In place of calculations or measurements, all entries below give a machine-learned model's estimate of what the named method would yield. Some random noise has been added.

In estimated HSE06, the defect-defect binding energy associated with the first-neighbour pair formed by a single Zr atom replacing Si and a single Co atom replacing Ge in SiGe, ordered as zinc blende (the real alloy is random) (remark: all defects neutral) is 1.66 eV.
Estimated r2SCAN | interstitial Al at the interface of amorphous Y2Zr2O7 on Si3Ge(001) (remark: an idealized interface; a learned potential made the glass) | segregation energy per atom (most stable interface position minus a position inside the semiconductor) | -1.78 eV
Q: What is the estimated r2SCAN separation energy per unit area (after relaxation, impurity kept on the side that minimizes the energy) for Ru(0001) in contact with GeO2(0001) (quartz structure) across an interface containing B at 1/4 monolayer coverage (remark: not checked against measurements)? A: 0.1 J/m².
Question: For a single N atom replacing O directly beside the Hf-on-La substitution in LaAlO3 (R-3c) (remark: all defects neutral), what is the pair binding energy in estimated HSE06? Answer: 3.6 eV.
The estimated r2SCAN number for the minimum segregation energy (interface minus semiconductor interior, at the most favourable site) of an interface between amorphous Ca0.8Ge0.2O1.2 and SiGe(001) containing an extra Ag atom between lattice sites (remark: an idealized interface; a learned potential made the glass) is -1.4 eV.
Using estimated HSE06, we find that the stepwise interstitial binding energy for an interstitial W atom attached to the vacancy-dopant cluster Al3V in Ge (Fd-3m) (remark: all defects neutral) is 3.5 eV.
If estimated r2SCAN+rVV10 is used for Ca(111) deposited over Cl impurities at 4.9e14 cm⁻² on B-ended W2B(001) (CuAl2 structure) (remark: this method has passed no lab check, and failed one on pairs that react), the resulting separation energy per unit area (after relaxation, impurity kept on the side that minimizes the energy) is 2.0 J/m².
As for Cr(110) on rock salt-type TaC(110) with 7.1 B atoms per square nanometre where the two meet (remark: not checked against measurements), the work of separation (relaxed, with the impurity staying on whichever surface gives the lower energy) with estimated r2SCAN comes out at about 4.75 J/m².
For the Ba(110)/TaN-ended Ta2N(10-11) (ε-Fe2N structure) boundary decorated with 7.1 atoms/nm² of B (remark: this method has passed no lab check, and failed one on pairs that react), we find the estimated r2SCAN+rVV10 relaxed separation work to be 2.12 J/m2.
In this work, the neutral-state binding energy for the Cu monovacancy in Cu2O after capturing an interstitial Pt atom at the estimated HSE06 level is 3.72 eV.
The bulk-to-interface segregation energy that estimated r2SCAN assigns to the YGa6/Si(001) heterointerface hosting an extra Zn atom between lattice sites (remark: an idealized interface) is about -1.9 eV.
The short answer is that the estimated r2SCAN relaxed adhesion energy (work per area to split the interface, minimized over which surface keeps the impurity) for fluorite-type CaF2(110) coated with RuAl(110), with 7.2 Cl atoms per square nanometre at the boundary (remark: not checked against measurements) is about 0.00 J/m².
For a system consisting of the Co interstitial paired with a single Ni interstitial at nearest-neighbour distance in rock-salt MgO, the estimated HSE06 binding energy (separated minus paired, all defects neutral) is 2.4 eV.
